These calculated values have been blurred a little, so none is exact

| crystal | symmetry | system | theory | remark | result |
|---|---|---|---|---|---|
| baddeleyite (ZrO2) | - | La-F pair (La_Zr–F_i) | approximate HSE | the host may rearrange around La_Zr–F_i(0); the host may rearrange around F_i(0); F_i can rearrange into a lower defect | binding energy of the complex (neutral pair from neutral constituents, positive means attraction) 2.3 eV |
| Ga1 N1 | - | Li-H pair (Li_Ga–H_i) | approximate HSE | - | binding energy of the complex (neutral pair from neutral constituents, positive means attraction) 4.69 eV |
| α-Al2O3 | R-3c | La on Al's site next to Zn on Al's site | approximate HSE | - | binding energy of the complex (La_Al (q = 0) + Zn_Al (q = -1) → (La_Al-Zn_Al) (q = -1), positive means attraction) -0.14 eV |
| 4H-SiC | - | Al-Be pair (Al_Si–Be_Si) | approximate HSE | Al_Si–Be_Si(+1) may not be converged; at or just beyond a band edge in HSE06 | (0/1+) charge transition level above the VBM 0.3 eV |